# Surrogate-model predictions (not simulated directly)

[ML-r2SCAN+D3] amorphous Si₀.₀₅As₀.₂₇Se₀.₆₈ (remark: a learned potential made the glass): energy of formation per atom = -0.06 eV/atom
[ML-DFT-r2SCAN] amorphous Sr₀.₅₅Al₀.₂₈Si₀.₁₇O₁.₃₁ (remark: a learned potential made the glass): energy of formation per atom = -3.18 eV/atom